Surrogate-model predictions

ML-estimated HSE06 hybrid DFT predicts that C_i-Sn_In in ZB InP has a binding energy (positive if they attract) (Sn_In(+1) + C_i(+2) → Sn_In–C_i(+3)) of -0.58 eV.

surrogate HSE06 hybrid DFT predicts that F_i-Y_In in InGaZnO4 in P2/m, No. 10 (long-range-ordered alloy) has a binding energy (positive if they attract) (between neutral defects) of 0.52 eV.

ML-predicted HSE06 hybrid DFT gives Si_i-V_C in 4H-SiC a binding energy (positive if they attract) (v_C(-1) + Si_i(0) → v_C–Si_i(-1)) of 5.47 eV.

estimated HSE06 hybrid DFT gives Cu_i-C_i in rutile TiO2 in P42/mnm, No. 136 a binding energy (positive if they attract) (C_i(-1) + Cu_i(0) → C_i–Cu_i(-1)) of 0.68 eV.

surrogate HSE06 hybrid DFT predicts that Mn_i-B_Ga in wurtzite GaN has a binding energy (positive if they attract) (between neutral defects) of 1.07 eV.

estimated HSE06 hybrid DFT predicts that Ga on Cu's site next to Na on Cu's site in Cu2O in Pn-3m has a binding energy (positive if they attract) (Ga_Cu(0) + Na_Cu(0) → Ga_Cu–Na_Cu(0)) of 0.08 eV.

estimated HSE06 hybrid DFT predicts that W_Hf-Cu_Hf in HfO2 in Pca21, No. 29 has a binding energy (positive if they attract) (Cu_Hf(-2) + W_Hf(+2) → Cu_Hf–W_Hf(0)) of 1.15 eV.

ML-estimated HSE06 hybrid DFT predicts that C_i-F_O in alpha-Al2O3 has a binding energy (positive if they attract) (F_O(+1) + C_i(-2) → F_O–C_i(-1)) of 1.89 eV.

ML-HSE06 hybrid DFT gives V_O-Re_Si in low quartz (SiO2) a binding energy (positive if they attract) (Re_Si(-1) + v_O(0) → Re_Si–v_O(-1)) of 1.72 eV.

ML-predicted HSE06 hybrid DFT gives N_O-Mg_Ti in tetragonal SrTiO3 a binding energy (positive if they attract) (Mg_Ti(0) + N_O(+5) → Mg_Ti–N_O(+5)) of 1.31 eV.

ML-predicted HSE06 hybrid DFT predicts that O_i-Si_Ga in CuAu-I ordered In0.5Ga0.5As (long-range-ordered alloy) has a binding energy (positive if they attract) (Si_Ga(+1) + O_i(0) → Si_Ga–O_i(+1)) of 0.35 eV.

surrogate HSE06 hybrid DFT gives Li_Zr-La_Zr in ordered Hf0.5Zr0.5O2 in Pc, No. 7 (long-range-ordered alloy) a binding energy (positive if they attract) (between neutral defects) of 1.36 eV.

ML-estimated HSE06 hybrid DFT predicts that B on Mo's site next to interstitial O in 2H-MoS2 in P63/mmc has a binding energy (positive if they attract) (between neutral defects) of 0.77 eV.

ML-estimated HSE06 hybrid DFT gives Na on Ga's site next to Zn on Ga's site in β-Ga2O3 in C2/m a binding energy (positive if they attract) (between neutral defects) of 0.75 eV.

surrogate HSE06 hybrid DFT gives C_i-F_O in cubic Sc2O3 in Ia-3, No. 206 a binding energy (positive if they attract) (F_O(+1) + C_i(+1) → F_O–C_i(+2)) of -0.09 eV.

surrogate HSE06 hybrid DFT gives V_In-C_O in bixbyite In2O3 in Ia-3, No. 206 a binding energy (positive if they attract) (C_O(+5) + v_In(0) → C_O–v_In(+5)) of 5.61 eV.

surrogate HSE06 hybrid DFT predicts that V_Sn-Br_O in tetragonal rutile SnO2 has a binding energy (positive if they attract) (between neutral defects) of 4.42 eV.

ML-predicted HSE06 hybrid DFT gives Li_i-La_B in h-BN in P63/mmc, No. 194 a binding energy (positive if they attract) (La_B(+1) + Li_i(+1) → La_B–Li_i(+2)) of 0.35 eV.

ML-predicted HSE06 hybrid DFT gives Be_i-P_Si in β-Si3N4 a binding energy (positive if they attract) (P_Si(0) + Be_i(0) → P_Si–Be_i(0)) of 2.85 eV.

ML-estimated HSE06 hybrid DFT gives Ga on Zn's site next to a vacancy of Te in ZnTe in F-43m a binding energy (positive if they attract) (Ga_Zn(+1) + v_Te(0) → Ga_Zn–v_Te(+1)) of 0.54 eV.

ML-estimated HSE06 hybrid DFT gives V_Se-Si_Zn in zinc-blende ZnSe in F-43m, No. 216 a binding energy (positive if they attract) (between neutral defects) of 1.51 eV.

ML-estimated HSE06 hybrid DFT predicts that Li_i-Sn_C in cubic diamond (C) has a binding energy (positive if they attract) (Fermi level at the conduction band's bottom) of 2.39 eV.

ML-estimated HSE06 hybrid DFT predicts that F on As's site next to Ti on Ga's site in zinc-blende GaAs in F-43m has a binding energy (positive if they attract) (F_As(-2) + Ti_Ga(0) → F_As–Ti_Ga(-2)) of 0.93 eV.

ML-HSE06 hybrid DFT predicts that S_N-S_N in sinoite (Si2N2O) has a binding energy (positive if they attract) (S_N(-1) + S_N(-1) → S_N–S_N(-2)) of -0.25 eV.